Surrogate-model predictions

When a Si-on-Al substitution neighboring a Sr-on-Al substitution in rhombohedral LaAlO3 is calculated with ML-predicted HSE, the binding energy Eb (energy cost of separating the pair) for Fermi energy at mid-gap is 0.33 eV.

We ran surrogate r²SCAN on Sb migration by the interstitial mechanism in CaF2 (Fm-3m) (fluorite-type, charge +5) and found that its migration barrier is 3.05 eV.

We ran surrogate HSE on a Fe-on-Al substitution neighboring a Li-on-Al substitution in α-Al2O3 (remark: shallow levels aren't counted) and found that its (2+/1+) level relative to the valence band maximum is 0.36 eV.

When a Nb-on-Hf substitution neighboring vanadium at an interstitial site in polar orthorhombic HfO2 (Pca2_1) is calculated with ML-HSE (remark: shallow levels aren't counted), the (4-/5-) level's depth below the conduction band minimum is 0.05 eV.

We ran estimated HSE on substitutional Mg neighboring substitutional vanadium in C (Fd-3m) and found that its binding energy Eb (energy cost of separating the pair) for Fermi energy at the conduction band edge is 0.62 eV.

We ran ML-HSE on an Al-on-Ti substitution neighboring a La-on-Ti substitution in rutile (TiO2) and found that its binding energy Eb (energy cost of separating the pair) for (Al_Ti-La_Ti)^{×} from Al_Ti′ + La_Ti^{•} is 0.8 eV.

When As migration by the interstitial mechanism in GaP (F-43m) (zinc-blende, charge 0) is calculated with estimated HSE, the migration barrier is 0.65 eV.

We ran ML-predicted HSE on a S-on-O substitution neighboring Na at an interstitial site in InGaZnO4 (P2/m) (ordered arrangement of the alloy atoms) (remark: shallow levels aren't counted) and found that its (3+/1+) level relative to the valence band maximum is 0.81 eV.